Properties predicted by machine learning for real and hypothetical materials.

ML-r²SCAN run on tetragonal BaCa₆Al₉Cr₄Sn₂ (space group P4̄m2) finished: predicted band gap with spin-orbit coupling = 0.00 eV
ML-r2SCAN+U run on triclinic Ta₂VF₁₂ (space group P1̄) finished: Young's modulus = 35.7 GPa
ML-r²SCAN run on orthorhombic Ni₂MgGa (space group Cmcm) finished: states at the Fermi level = 0.476 per eV per atom
ML-r2SCAN+rVV10 run on MoSi₂(001) on zinc-blende BN(110), coincidence cell 2 finished: interface dipole = -0.44 eV